crystal	symmetry	functional	phonon contribution to the Helmholtz free energy (T = 600 K) [meV atom⁻¹]
Cl₈HfTi	P4/mcc, no. 124	ML-r2SCAN+rVV10	-163